Estimates, from a fitted model

TiFe2Ga0.99In0.01 features an ML-estimated coefficient of thermal expansion of 12.8 ppm/°C.
ML-estimated linear thermal expansion coefficient [KTa3O8] = 10.1 ×10⁻⁶ K⁻¹